{"formula": "AlxGa1−xN (x = 0.1875)/In0.125Al0.25Ga0.625N heterostructure (substrate: GaN(0001))", "xc": "ML-HSE06 with spin–orbit coupling", "remark": "this method failed a lab check", "conduction-band edge of In0.125Al0.25Ga0.625N above that of Al0.1875Ga0.8125N [eV]": -0.3}